a (131)-oriented NaTaGa4N8 surface (P1) was studied in ML-DFT-r2SCAN, where its IP equals 4.66 eV. SnS2 monolayer supported on ZrTe2 was studied in ML-r²SCAN+rVV10, where its ideal work of separation (unrelaxed) equals 0.22 J/m². largely disordered RuMo/a-Al2O3 was studied in ML-DFT-r2SCAN (remark: a learned potential made the glass; this method failed a lab check), where its Φ_m,eff equals 4.35 eV. amorphous As38Sb3Se59 was studied in ML-DFT-HSE06 (remark: a learned potential made the glass), where its predicted gap without tail states equals 2.14 eV. Within ML-r²SCAN+rVV10, bilayer WFeCl5 (remark: this method failed a lab check) is found to have a separation work of 0.214 J/m². a (100)-oriented CdZnAlAsSe2 surface (P2) was studied in ML-DFT-r2SCAN, where its IP equals 5.72 eV. Within ML-r²SCAN+rVV10, amorphous Al54Ta46 oxynitride with 37% N (remark: a learned potential made the glass) is found to have a material density of 6.46 g cm⁻³. Within ML-DFT-r2SCAN, Ce2MnN3 (Immm) is found to have a bulk modulus of 159 GPa.